Estimated by a model fitted to DFT

Task: estimate the ML-estimated r2SCAN+rVV10 result for cubic BaZrO3(100) covered by cubic HfO2(111).
Answer: work of separation 1.5 J/m^2

Task: estimate the ML-estimated r2SCAN+rVV10 result for bcc Li(110) covered by hexagonal ScB2(10-11).
Answer: work of separation 2 J/m^2

Task: estimate the ML-estimated r2SCAN+rVV10 result for cubic Cu3TaSe4(100) covered by bcc W(110) (remark: this method failed a lab check: work of separation).
Answer: work of separation 1.6 J/m^2

Q: What does ML-estimated r2SCAN+rVV10 give for trigonal BaMg2As2(0001) covered by fcc Pt(100) (remark: this method failed a lab check: work of separation)?
A: The work of separation is 2.7 J/m^2.